Fe3CoSb4 (P-3m1) | ML-DFT (r2SCAN) | cohesive energy 3.56 eV/atom
SrCaTa4Fe4B16 (I4/mmm) | ML-DFT (r2SCAN) | cohesive energy 6.44 eV/atom